Rough figures, taken from calculations and perturbed at random

{"formula": "La2O3", "sg": "P-3m1", "case": "Ge migration by the interstitial mechanism, hexagonal, charge 0", "xc": "approximate r²SCAN", "remark": "The lowest form's or the saddle's largest moves, in the smaller cell and then in HSE06, add up to over 0.8 Å, so HSE06's value is less sure", "migration energy for two-dimensional diffusion in the (0 0 1) plane [eV]": 1.41}
{"formula": "rutile GeO2", "sg": "P4_2/mnm, tetragonal", "case": "V_O-V_O complex", "xc": "approximate HSE", "(0/+1) defect level above the top of the valence band [eV]": 3.16}
{"formula": "ZnO", "case": "Si_Zn-In_Zn complex", "xc": "approximate HSE", "binding energy Eb (positive if bound) for n-type limit, EF = Ec [eV]": -0.91}
{"formula": "cubic In2O3", "case": "N_O-Ga_In complex", "xc": "approximate HSE", "(-1/0) defect level above the top of the valence band [eV]": 1.94}